1. CuO₅SiZr (space group P2₁2₁2₁): ML-DFT (r2SCAN) longitudinal acoustic velocity 6.91 km/s
2. C₁₈HgSn₁₇Ta₃₆ (space group P6̄m2): ML-DFT (r2SCAN) crystal density 12.7 g/cm³
3. Ce2Fe3Sn(PO4)6 (space group P1): ML-r2SCAN+U estimated energy gap including spin-orbit interaction 0.55 eV
4. NbVAu (space group P-1): ML-DFT (r2SCAN) spectral reflectance R(λ) at 633 nm 59.8 %
5. Hf8Sc8Ga4Ag4CN (space group Pm): ML-DFT (r2SCAN) imaginary dielectric function ε2 (interband only) at 1 eV 32.1
6. CoMgSn (space group I4/mmm): ML-DFT (r2SCAN) F_vib(50 K) 32.3 meV atom⁻¹
7. CsIn7PoS9F2 (space group Pc): ML-r2SCAN+rVV10 shifted to the HSE06 gap limiting efficiency of a 0.5-micrometre-thick solar cell based on the direct absorption spectrum 13.7 %
8. Ba₃Sb₃Sc (space group R3c): ML-r2SCAN+rVV10 electron mass parallel to the c-axis 1.27 mₑ
9. BiCl₆Li₂Na (space group C2/m): ML-r2SCAN+U shifted to the HSE06 gap birefringence at a wavelength of 589 nm 0.041
10. Sr5Y3Si12Ag3Pt12 (space group Pm): ML-DFT (r2SCAN) unscreened Drude plasma energy 3.83 eV
11. Fr₂RbTaTe₄ (space group I4̄2m): ML-DFT (r2SCAN) bandgap (r2SCAN, SOC not included) 1.72 eV
12. CrF₅Zn (space group C2/c): ML-r2SCAN+U gap to the next-higher conduction band in the same spin channel 0.35 eV